Within ML-DFT (r2SCAN), AlCoMg2 in P63/mmc, no. 194 is found to have a Curie–Weiss temperature of -70 K.
MnAc2BaTe5 in I4/mcm, no. 140 (300 K) was studied in ML-r2SCAN+rVV10, where its heat-capacity-weighted phonon–phonon linewidth in per cent of frequency equals 3.76.
Ir4Sn2Ni5Zr2Y in P-6m2, no. 187 was studied in ML-DFT (r2SCAN), where its real part of the dielectric function at 633 nm equals 2.1.
Within ML-r2SCAN+rVV10, C16H23N3O5 in P1, no. 1 is found to have an electron DOS effective mass of 8.4 m0.
InRuLa in Pnma, no. 62 was studied in ML-DFT (r2SCAN), where its imaginary part of the dielectric function at 633 nm equals 24.4.
TlLaB2O6 in R-3, no. 148 was studied in ML-DFT (r2SCAN), where its ρ equals 6.00 g/cm^3.
Ca2AgIn7 in P-4m2 was studied in ML-DFT (r2SCAN), where its volume-normalized absorption cross section of a small nanosphere in water (700–1350 nm) equals 4.19 μm²/μm³.
Within ML-r2SCAN+rVV10, GeB2AsAuO9 in Cm, no. 8 is found to have an energy separation ΔE to the next valence band of 0.197 eV.